Neural-network predictions for real and hypothetical materials (not simulated directly):

Within ML-r²SCAN, hexagonal Co3Cu5F12 in P-62m (remark: without LO-TO splitting) is found to have a top optical phonon of 493 cm-1.
orthorhombic HfO7Ta2 in Pnna was studied in ML-r²SCAN (remark: without LO-TO splitting), where its top optical phonon equals 938 cm-1.